Estimated by a model fitted to DFT

formula  theory  remark  result
I4/mmm HfH2(101) on P42/nmc Nb4O5(100)  ML-estimated r2SCAN+rVV10  -  work of separation (WoS) 2.57 J m-2
film of tetragonal V<sub>8</sub>N(100) on body-centered cubic Nb(110)  ML-estimated r2SCAN+rVV10  -  work of separation (WoS) 4.94 J m-2
Na(110) on MgWO4(−111) (wolframite structure)  ML-estimated r2SCAN+rVV10  this method failed a lab check: a work of adhesion's change between two substrates  interfacial cleavage energy 0.8 J m-2
Sc(0001) on KBr(110) (rock salt structure)  ML-estimated r2SCAN+rVV10  this method failed a lab check: a work of adhesion's change between two substrates  interfacial cleavage energy 0.64 J m-2
film of B2 YbIn(110) on rhombohedral Y<sub>2</sub>C(0001)  ML-estimated r2SCAN+rVV10  -  work of separation (WoS) 2 J m-2
film of monoclinic TaSe<sub>3</sub>(10-2) on cubic YbHg(110)  ML-estimated r2SCAN+rVV10  -  work of separation (WoS) 1.71 J m-2
film of orthorhombic Cu<sub>2</sub>SnTe<sub>3</sub>(010) on Fe2P-type Pd<sub>2</sub>Si(10-10)  ML-estimated r2SCAN+rVV10  -  work of separation (WoS) 1.32 J m-2
P-62m Pd2Ge(11-21) on Cmc21 Mg2PN3(100)  ML-estimated r2SCAN+rVV10  this method failed a lab check: work of separation  work of separation (WoS) 1.45 J m-2